ML estimates for real and hypothetical materials (not calculations)

With ML-r2SCAN, we obtain for La2ZrPt3Hf4 (P-4m2) a lowest plasma frequency ωp of 2.05 eV.
With ML-r2SCAN, we obtain for Ta2Cr2GaAuC2 (P63mc) a lowest plasma frequency ωp of 1.19 eV.